- AgCd$_2$PS$_2$Se$_2$ [Cm, no. 8]: ML-r²SCAN+rVV10 and r²SCAN total infrared intensity 1824 km/mol
- Ti6Sb2P [P-62m]: ML-DFT-r2SCAN cohesive energy 4.9 eV/atom
- As$_2$CuMnZn [P2/m, no. 10]: ML-r²SCAN+rVV10 cohesive energy 3.3 eV/atom
- AgS$_3$SnY [Cmcm, no. 63]: ML-r²SCAN + SOC valence spin splitting 0.0 meV
- Ca$_4$MnO$_8$Ti [Cmmm, no. 65]: ML-r²SCAN+U largest atomic moment 2.6 μB
- Fe$_3$IrLa$_4$Pd$_{15}$Sr$_8$ [C2/m, no. 12]: ML-DFT-r2SCAN hydrostatic bulk modulus 69 GPa
- V4Mo2C5 [C2/m]: ML-DFT-r2SCAN absorption of a small sphere in water (400 to 700 nm) 13 μm²/μm³
- CaGePt$_2$ [Cmcm, no. 63]: ML-DFT-r2SCAN unscreened plasma energy of free electrons 4.2 eV